Machine-learning estimates, not calculations

bixbyite In2O3, single F interstitial next to one Sc atom in place of a host In atom by estimated HSE06 (remark: shallow levels aren't counted) → thermodynamic charge transition level (0/-1) from the valence band 1.12 eV